# Output of a DFT surrogate for real and hypothetical materials (not simulated directly)

MgSr₃Ge₂ in Pmc2₁ was studied in ML-DFT-r2SCAN, where its maximum shear piezoelectric coefficient d equals 11.4 pC/N.

Within ML-DFT-r2SCAN, Mg2Al6ZnSi3P12 in C2 is found to have a maximum shear piezoelectric coefficient d of 1.22 pC/N.

Na₂MgSi₃O₈ in P2₁ was studied in ML-DFT-r2SCAN, where its maximum shear piezoelectric coefficient d equals 3.00 pC/N.

Cs2Be3Br8 in Cm was studied in ML-r2SCAN+rVV10 and r2SCAN, where its maximum shear piezoelectric coefficient d equals 11.8 pC/N.

CaB₅O₇F₃ in Cmc2₁ was studied in ML-DFT-r2SCAN, where its maximum shear piezoelectric coefficient d equals 5.7 pC/N.

Li4Sc3Ge3O12Cl in P-43n was studied in ML-DFT-r2SCAN, where its maximum shear piezoelectric coefficient d equals 6.2 pC/N.

Within ML-r2SCAN+rVV10 and r2SCAN, CsTbSiSe₄ in P2₁2₁2₁ is found to have a maximum shear piezoelectric coefficient d of 2.99 pC/N.

BiAuSe₂ in Pmn2₁ was studied in ML-r2SCAN+rVV10 and r2SCAN, where its maximum shear piezoelectric coefficient d equals 51 pC/N.

K₄CdV₅O₁₅Cl in P4 was studied in ML-DFT-r2SCAN, where its maximum shear piezoelectric coefficient d equals 25.2 pC/N.

Within ML-r2SCAN and HSE06, Na₂SrGeS₄ in Pc is found to have a maximum shear piezoelectric coefficient d of 30.9 pC/N.

ordered Mg₀.₅Cd₀.₅Se in Pmc2₁ was studied in ML-r2SCAN+rVV10 and r2SCAN, where its maximum shear piezoelectric coefficient d equals 13.5 pC/N.

BaSr3Si2 in Pmc21 was studied in ML-DFT-r2SCAN, where its maximum shear piezoelectric coefficient d equals 11.6 pC/N.